Compound & Symmetry & System & Method & Remark & Result \\
\hline
BaTa2O6 & C2/m & - & ML-r2SCAN & - & shear modulus 41.3 GPa \\
SbAsS$_{15}$ & R3, #146 & - & ML-r²SCAN+rVV10 & - & incompressibility 10.5 GPa \\
Cs$_2$ZrO$_3$ & Cmme, #67 & - & ML-r²SCAN+rVV10 & - & predicted E$_{gap}$ 4.31 eV \\
interface of ZnO with In$_{0.1875}$Al$_{0.0625}$Ga$_{0.75}$N (substrate: GaN(10−10)) & - & - & ML-HSE06 with spin–orbit coupling & this method failed a lab check & barrier height for holes going from the first layer to the second layer -0.07 eV \\
KBe$_4$P$_3$ & P-3m1, #164 & (0001) facet & ML-r2SCAN & - & E$_{surf}$ 0.56 J m-2 \\
Ac$_5$VS$_4$ & I4/mmm, #139 & - & ML-r²SCAN+rVV10 & - & unscreened plasma frequency 2.48 eV \\
Ge & P6$_3$/mmc, #194 & Mo at infinite dilution & ML-r2SCAN & - & heat of solution with respect to the pure elemental solute 2.00 eV \\
film of AlMo on a-Al$_2$O$_3$ & - & - & ML-r2SCAN & a learned potential made the glass & unrelaxed W$_{sep}$ 1.61 J m-2 \\
TlLiSnS$_2$ & C2/m, #12 & - & ML-r²SCAN+rVV10 & - & formation energy per atom -0.76 eV/atom \\
Ba$_3$(BO$_3$)$_2$ & R-3c, #167 & - & ML-r²SCAN+D4 & without LO-TO splitting & highest Γ-point phonon frequency 1233 cm-1 \\
amorphous Sn0.6Pr0.4O1.8 on Ge & - & - & ML-r²SCAN with hybrid band edges & a learned potential made the glass; this method failed a lab check; 4f levels left out & barrier height for electrons going from the semiconductor to the insulator 0.52 eV \\
Zn$_3$Sc$_2$Te$_6$ & R3, #146 & Te$_\text{Sc}$ & ML-r²SCAN+rVV10 with HSE06 band edges & further charges may be stable & E(+/0) - E$_{VBM}$ 0.42 eV \\
non-crystalline Hf$_{0.54}$Ba$_{0.19}$La$_{0.15}$Si$_{0.12}$O$_{1.735}$ & - & - & ML-r²SCAN with HSE06's shift & a learned potential made the glass; this method failed a lab check & predicted Tauc gap 5.59 eV \\
Rb$_2$Ba$_6$Sb$_5$HO & I4/mcm, #140 & - & ML-HSE06 & - & predicted E$_{gap}$ 1.43 eV \\
BeSiO$_3$ & C222, #21 & - & ML-r2SCAN & - & effective mass of a hole (m*$_h$) 3.03 m₀ \\
C$_9$H$_{12}$O$_4$ & P-1, #2 & (010) facet & ML-r2SCAN & - & ionization potential 5.53 eV \\
CuAl2O4 & I-42d & F on O's site & ML-HSE06 & further charges may be stable & E(+/0) - E$_{VBM}$ 2.59 eV \\
Ba$_6$SnAs$_4$O$_{18}$ & R-3m, #166 & V$_\text{O}$, at the allowed chemical potentials that minimize its formation energy & ML-r²SCAN with HSE06 band edges & further charges may be stable & formation energy (E$_F$ = E$_g$/2) 0.55 eV \\
interface of SrZr$_{0.25}$Sn$_{0.75}$O$_3$ with LaScO$_3$ (substrate: SrTiO$_3$(001)) & - & - & an ML model of a dielectric-dependent hybrid with spin–orbit coupling & this method failed a lab check & barrier height for electrons going from the first layer to the second layer 1.24 eV \\
tetragonal CaO$_2$ (001)/rhombohedral TlSbTe$_2$ (10-14) interface & - & - & ML-r²SCAN+rVV10 with HSE06 band edges & - & barrier height for holes going from the film to the substrate -1.98 eV \\
amorphous As44Sb14La42 & - & - & ML-r²SCAN+rVV10 & a learned potential made the glass & ΔE$_f$ -1.13 eV/atom \\
Cd$_3$HgTe$_4$ & I-42m, #121 & Ag$_\text{Hg}$, at the allowed chemical potentials that minimize its formation energy & ML-r²SCAN+rVV10 with HSE06 band edges & further charges may be stable & formation energy (E$_F$ = E$_g$/2) 0.26 eV \\
Ca$_4$MgSi$_2$N$_6$ & Fddd, #70 & Au$_\text{Mg}$, at the allowed chemical potentials that minimize its formation energy & ML-r²SCAN with HSE06 band edges & further charges may be stable & formation energy (E$_F$ = E$_g$/2) 2.50 eV \\
non-crystalline Ti$_{0.88}$Sc$_{0.12}$O$_{1.94}$ & - & - & ML-r2SCAN & a learned potential made the glass & predicted E$_g$ (with band tails) 2.79 eV \\
Ti2Ga on c-BN(001) & - & - & ML-r²SCAN with HSE06 band edges & this method failed a lab check & E$_c$ − E$_F$ at the interface 2.94 eV \\
Fm-3m CsF(100) on R-3m MgAl2Se4(0001) & - & - & ML-r²SCAN+rVV10 with HSE06 band edges & - & barrier height for holes going from the film to the substrate -1.77 eV \\
a-Ni$_{17}$Si$_{14}$W$_{69}$ & - & - & ML-r2SCAN & a learned potential made the glass & ΔE$_f$ 0.20 eV/atom \\
V$_2$Rh$_3$Pd$_3$ & Pmmm, #47 & - & ML-r2SCAN & - & unscreened plasma frequency 4.26 eV \\
Nb$_2$MoO$_8$ & Pmn2$_1$, #31 & - & ML-r2SCAN & - & formation energy per atom -2.58 eV/atom \\
In4GeSb4 & I4/m & (130) surface & ML-r²SCAN+rVV10 & - & E$_{surf}$ 0.44 J m-2 \\
NbCrIr$_6$ & P4/mmm, #123 & - & ML-r2SCAN & - & unscreened plasma frequency 5.53 eV \\
orthorhombic HfSi (110) deposited on rhombohedral RbErO$_2$ (10-14) & - & - & ML-r²SCAN+rVV10 with HSE06 band edges & this method failed a lab check; 4f levels left out & E$_c$ − E$_F$ at the interface 1.22 eV \\